Estimated by a model fitted to DFT

Task: estimate the estimated r²SCAN+rVV10 result for rhombohedral Bi3Se4(0001) on hexagonal YCu5(0001).
Answer: work of separation (WoS) 2.02 J/m²

Task: estimate the estimated r²SCAN+rVV10 result for P4/mmm FePt(001) on Fd-3m YPt2(111).
Answer: work of separation (WoS) 3.75 J/m²

Task: estimate the estimated r²SCAN+rVV10 result for Pm-3m ErMg(100) on Cmcm NiB(010).
Answer: work of separation (WoS) 3.18 J/m²

Q: What does estimated r²SCAN+rVV10 give for orthorhombic MoO3(100) on tetragonal MgGeAs2(001)?
A: The work of separation (WoS) is 1.05 J/m².

Task: estimate the estimated r²SCAN+rVV10 result for orthorhombic IrGe(001) on cubic HoTe(100).
Answer: work of separation (WoS) 1.8 J/m²

Q: What does estimated r²SCAN+rVV10 give for cubic NbIr3(110) on cubic ZrRu(100)?
A: The work of separation (WoS) is 5.36 J/m².

Q: What does estimated r²SCAN+rVV10 give for cubic Pd3Sn(111) on monoclinic MoO2(010)?
A: The work of separation (WoS) is 1.19 J/m².

Task: estimate the estimated r²SCAN+rVV10 result for monoclinic NbAs2(001) on orthorhombic Ge2ON2(010) (remark: this method failed a lab check: work of separation).
Answer: work of separation (WoS) 2.75 J/m²

Task: estimate the estimated r²SCAN+rVV10 result for orthorhombic SrRuO3(010) on tetragonal ZnIn2Se4(001) (remark: this method failed a lab check: work of separation).
Answer: work of separation (WoS) 1.61 J/m²

Task: estimate the estimated r²SCAN+rVV10 result for tetragonal BaS3(100) on SiC(100) (F-43m).
Answer: work of separation (WoS) 3.19 J/m²

Task: estimate the estimated r²SCAN+rVV10 result for rhombohedral LiPb(10-11) on tetragonal Hf3Ge2(110).
Answer: work of separation (WoS) 2.18 J/m²

Task: estimate the estimated r²SCAN+rVV10 result for hexagonal MgB2(10-10) on cubic Fe(110).
Answer: work of separation (WoS) 5.19 J/m²